Estimates for ideal, clean interfaces

With ML-r2SCAN+rVV10, we obtain for P3121 AlAsO4(0001) covered by Pm-3m NbRh3(111) (remark: this method failed a lab check: work of separation) an interfacial work of separation of 2 J/m².